# Predictions of a model fitted to DFT for real and hypothetical materials (not calculations)

ML-r2SCAN run on CaGa (space group #63), Ca–Ga antisite pair, charge: 0 finished: defect formation energy E_form of a closely spaced antisite pair = 2.4 eV